K2BH4 (P21/m), (101) surface by ML-r²SCAN → γ_surf 0.16 J/m^2
(201)-oriented orthorhombic Cu2Mg6BeSi3 surface (#65) by ML-r²SCAN → γ_surf 0.86 J/m^2
(112)-oriented orthorhombic WTaB3 surface (#63) by ML-GGA-PBEsol → γ_surf 2.24 J/m^2
In4Si (P2/m), (111) surface by ML-r²SCAN → γ_surf 0.36 J/m^2
Al8BC5 (R-3m), (11-23) surface by ML-r²SCAN → γ_surf 1.44 J/m^2
(10-12)-oriented trigonal Ac2Sn3O9 surface (#164) by ML-r²SCAN → γ_surf 1.37 J/m^2
(001)-oriented orthorhombic PtTi3 surface (#65) by ML-r²SCAN → γ_surf 2.16 J/m^2
(21-1)-oriented monoclinic LaSc3Te6 surface (#11) by ML-r²SCAN → γ_surf 0.43 J/m^2